Machine-learning estimates, not calculations

Si3N4 (P63/m), 0 state of C on interstitial sites, β-phase by surrogate HSE06 → migration barrier 1.2 eV